These calculated values have been blurred a little, so none is exact

## baddeleyite-type HfO₂, S_O–Al_Hf pair
approximate HSE06 results
remark: a level of Al_Hf–S_O may be missing
(+3/-1) thermodynamic transition level above the valence band edge: 2.33 eV